triclinic C2H7CeO8S [P-1]; ML-r²SCAN; r2SCAN gap without SOC 1.57 eV
cubic Ac2GaSmO6 [Fm-3m]; ML-r²SCAN (remark: 4f levels left out); r2SCAN gap without SOC 4.83 eV
K4Cu2BiAs [Amm2]; ML-r²SCAN; r2SCAN gap without SOC 1.33 eV
triclinic Au14H24Br3PtN4 [P-1]; ML-r²SCAN; r2SCAN gap without SOC 0.59 eV
triclinic C10H10Cl2S2 [P-1]; ML-r²SCAN; r2SCAN gap without SOC 3.07 eV
ReHg2AuO6 [P-1]; ML-r²SCAN; r2SCAN gap without SOC 1.60 eV
trigonal TlOCl (thallium oxychloride) [P3m1]; ML-r²SCAN; r2SCAN gap without SOC 1.30 eV
monoclinic K3NaMn2O6 [C2/m]; ML-r²SCAN; r2SCAN gap without SOC 2.23 eV